{"compound": "BaSb₂Co₂O₇", "space_group": "R32", "method": "ML-r2SCAN+rVV10", "B0 [GPa]": 50.4}
{"compound": "amorphous Hf77Si23 oxynitride with 14% N", "method": "ML-r2SCAN+rVV10", "remark": "a learned potential made the glass", "elastic modulus [GPa]": 137}
{"compound": "Pd₅As₃", "space_group": "Imm2", "system": "(001) surface", "method": "ML-RPBE", "H adsorption energy (RPBE) [eV]": 0.06}
{"compound": "Zr₈TiGa₂", "space_group": "C2/m", "system": "(110) surface", "method": "ML-r²SCAN", "surface energy γ [J/m²]": 1.74}